## TaMo2N4 (Pnnm, orthorhombic)
ML-r²SCAN results
shear modulus G: 185 GPa